# Values estimated by a neural network for real and hypothetical materials

Formula  Symmetry  Case  Method  Remark  Result
rock salt-structured MgO (001) covered by CuAu (101)  -  -  ML-r2SCAN+rVV10  this method failed a lab check  work of separation 0.7 J/m²
triclinic C₈H₁₂MgBr₂N₆O₆  P1̄  -  ML-r2SCAN+rVV10  -  shear modulus 8 GPa
orthorhombic Ba₃RaZn₂Co₂Te₄O₄  F222  -  ML-r2SCAN+rVV10  -  formation energy -1.7 eV per atom
tetragonal BaMnBr₄  P4/nmm  -  ML-GW (G₀W₀@r2SCAN)  -  predicted band gap 5.8 eV
PrOI (001) on top of SnSe₂ (0001)  -  -  ML-r2SCAN+rVV10  this method failed a lab check  work of separation 0.2 J/m²
orthorhombic Zr₂Co₃Ga₄  Fmmm  -  ML-r2SCAN  -  predicted band gap 0.0 eV
MnGeBO5  Pnnm  -  ML-r2SCAN+U  -  predicted band gap 1.9 eV
hexagonal Ba₃Sr₃Sb₂N₂  P6₃/mmc  carbon incorporated on the antimony sublattice  ML-HSE06  further charges may be stable  transition level above valence band (0/-1) 0.9 eV
tetragonal TiTe  I4₁md  (110) surface plane  ML-r2SCAN  -  work function 3.7 eV
tetragonal Fr₄NpF₁₀  I4/m  -  ML-PBEsol+U  -  electronic permittivity 2.7
monoclinic SrCaGeO₄  P2₁/m  -  ML-r2SCAN  -  mean electron effective mass 0.5 electron masses
tetragonal Mn₁₅O₁₆  I4₁/amd  -  ML-PBEsol+U  -  electronic permittivity 5.8
Ba3In2TeO9  P-3m1  -  ML-r2SCAN  -  mean electron effective mass 0.21 electron masses
TaNbC2  P63/mmc  neutral C vacancy, C-rich  ML-r2SCAN  -  formation energy 0.6 eV
Te₃₉Ge₃₄Sb₁₇As₁₀ glass  -  -  ML-HSE06  a learned potential made the glass  predicted gap without tail states 1.2 eV
Ti₂AlN in contact with CdSe (101̄0)  -  -  ML-r2SCAN  -  interface energy -1.0 J/m²
cubic GaN  Fm3̄m  (111) surface plane, from the bulk band edges  ML-r2SCAN  -  ionization potential 6.1 eV
Al (110)/CaPtO₃ (001)  -  -  ML-r2SCAN+rVV10 with HSE06 band edges  this method failed a lab check  electron barrier 1.4 eV
triclinic La₃Y₉Mg₁₆Pt₁₆  P1  (11̄0) surface plane  ML-r2SCAN  -  work function 3.4 eV
tetragonal Ta₄Ti₃Si₄Ni₄  P4mm  -  ML-r2SCAN, quasi-harmonic to first order  -  mean linear thermal expansion at 300 K by r2SCAN 7 10⁻⁶/K
monoclinic SrLa₂Cd₂Te₆  P2₁  -  ML-r2SCAN and r2SCAN+rVV10  -  static dielectric constant 15
trigonal PrTl₂Bi₂Te₂  P3̄m1  -  ML-HSE06  4f levels left out  predicted band gap 0.0 eV
monoclinic Y₆GaSe₂Te₃  C2/m  neutral gallium vacancy, μ_Ga at the Ga-rich limit  ML-r2SCAN+rVV10  -  formation energy 2.8 eV
LaScₓY₁₋ₓO₃ (x = 0.75)/CaₓPb₁₋ₓZrO₃ (x = 0.5) (substrate: PbHfO₃(001))  -  -  an ML model of a dielectric-dependent hybrid with spin–orbit coupling  this method failed a lab check  hole barrier from the first layer into the second -1.0 eV